Surrogate-model predictions

- 4H-SiC, F atom occupying a C site paired with Pt on the Si site: ML-HSE06 energy lowering upon pairing, F_C(+3) + Pt_Si(0) → F_C–Pt_Si(+3) 1.39 eV
- wurtzite GaN, Mg on the Ga site next to a missing Ga atom: surrogate HSE06 energy released by the reaction Mg_Ga(-1) + v_Ga(+1) → Mg_Ga–v_Ga(0) 0.56 eV
- zinc-blende GaAs, complex of one Ni atom in an interstitial position and a single As vacancy at nearest-neighbour separation: estimated HSE06 energy lowering upon pairing, v_As(-1) + Ni_i(0) → v_As–Ni_i(-1) 1.08 eV
- HfZrO4 (Pc), complex of iron in place of one hafnium atom and substitutional strontium on the hafnium sublattice, an ordered alloy: estimated HSE06 complex binding energy, Fe_Hf(-3) + Sr_Hf(-2) → Fe_Hf–Sr_Hf(-5) -0.68 eV
- alpha-quartz SiO2 (P3221), As_O substitutional defect and F on the O sublattice side by side: ML-HSE06 pair binding energy (As_O(-1) + F_O(-1) → As_O–F_O(-2)) 0.18 eV
- α-Al2O3, single As atom replacing Al and the Hf-on-Al substitution side by side: ML-predicted HSE06 fixed-charge binding energy (q = -1) 2.06 eV
- diamond cubic Si (Fd-3m), Cr_i interstitial beside interstitial Cr: ML-HSE06 binding energy with the Fermi level at the conduction band's bottom 0.98 eV
- tetragonal SnO, P substituting for Sn paired with Te on the O site: estimated HSE06 binding energy (positive if they attract) (Fermi level at mid-gap) 0.56 eV